Predictions of a model fitted to DFT

Crystal & Space group & System & Theory & Remark & Result \\
\hline
amorphous SiO2/HfO2 gate stack with 75% Mo–25% Tc oxide dipole layer & - & - & ML-r2SCAN & a learned potential made the glass; this method failed a lab check; the HfO2 is largely crystalline & ΔVth -0.226 V \\
Gd3Si3Ag3Au2 & P21/m & - & ML-r2SCAN & - & shear modulus 49 GPa \\
AlAs0.5625P0.4375/Al0.0625Ga0.9375As on GaAs(001) & - & - & ML-HSE06+SOC & this method failed a lab check & conduction band lineup (second layer measured from the first layer) 0.15 eV \\
SrCaZn2As3 & C2/m & interstitial H & an ML model of the study of a defect (r2SCAN, against HSE06's band edges) & further charges may be stable & E_f(defect) at EF = (EV + EC)/2 for the most favorable chemical potentials 1.35 eV \\
Na2CeCl6 & R-3 & - & ML-HSE06 & - & estimated energy band gap 3.31 eV \\
Ca3Y2Sb4 & P-4 & - & ML-r2SCAN & - & optical dielectric constant calculated with r2SCAN 12.5 \\
amorphous Al31Hf27La26Zr16 oxide & - & - & ML-r2SCAN with HSE06's shift & a learned potential made the glass; this method failed a lab check & estimated Tauc gap 5.53 eV \\
CsCdAs & P63/mmc & - & ML-r2SCAN+rVV10 & - & formation enthalpy -0.54 eV atom⁻¹ \\
Ga (010) on top of Hf-terminated orthorhombic perovskite-structured SrHfO3 (101) & - & - & ML-r2SCAN+rVV10 with HSE06 band edges & - & Schottky barrier height for electrons 2.44 eV \\
SrIr2O7 & Imma & - & ML-r2SCAN & - & B0 121 GPa \\
ZnSnF6 (01-12)/K2S3 (010) & - & - & ML-r2SCAN+rVV10 with HSE06 band edges & - & valence band lineup (film measured from the substrate) -5.14 eV \\
amorphous SiAlYON (25.7 at.% Si, 6.1 at.% Al, 3.9 at.% Y, 60.5 at.% O and 3.9 at.% N) & - & - & an ML model of a learned potential & - & mass density (ρ) 2.66 g/cm3 \\